Crystal, Theory, Result
cubic PbSe(111)/cubic Ca3BiN(100) heterojunction, ML-r2SCAN+rVV10 with HSE06 band edges, valence band offset of PbSe with respect to Ca3BiN -1.20 eV
hexagonal CaTa4O11(11-20)/tetragonal CuGaS2(101) heterojunction, ML-r2SCAN+rVV10 with HSE06 band edges, valence band offset of CaTa4O11 with respect to CuGaS2 -2.80 eV